Estimates, from a fitted model

ML-estimated a-axis length [Å]:
Al0.7Zn0.3 (Fm-3m, No. 225), 6.217
LaNi3Sn2 (P6/mmm, No. 191), 5.503
PrCo2Pb2 (I4/mmm, No. 139), 4.357
Pm-3m CsZnCl3, 5.368
Sr7Ga13 (R-3m, No. 166), 4.419
NiIrF6 (R-3, No. 148), 4.961
LiTb2HN3 (P4/mbm, No. 127), 5.466
Li8Mg3 (R-3m, No. 166), 4.939
Cu0.5Ga2PrRh1.5 (P4/nmm, No. 129), 4.477
NiPbSe2O8 (P43212, No. 96), 5.515
RbZn7 (R-3m, No. 166), 9.78
AgAl5Se8 (P-42m, No. 111), 5.536
Pm-3m Gd3FeO, 5.176
ScMgAu2 (Fm-3m, No. 225), 6.236
Ba2Nd0.17Mn0.83MoO6 (I4/m, No. 87), 7.38
K3Mn2Br7 (I4/mmm, No. 139), 5.897
EuSiAu3 (P4/nmm, No. 129), 5.360
Ti2GeN (P63/mmc, No. 194), 3.035
SrLiSbF6 (P-31c, No. 163), 5.613
I-4 Sm2GeMoO8, 5.441
P63/mmc SrSn2, 4.576
PdBi5 (F-43m, No. 216), 8.06
I4/mmm Yb2Sb9Ru5, 8.14
R-3c Ba3Al6SbIr, 8.44
Er2.8Zr1.2Fe0.67Ga12 (Im-3m, No. 229), 7.95
Mn3Cu0.03Ni0.97N0.93 (Pm-3m, No. 221), 3.856
P-3c1 Cs2Si4S9, 10.38
ZrSeO (P-3m1, No. 164), 4.039
CsSrBe2B2O6F (P63/m, No. 176), 5.564
BaCaAsF (P4/nmm, No. 129), 4.538
P-62m ScSnHo, 5.431
Ba3CeRu2S9 (P63/mmc, No. 194), 8.36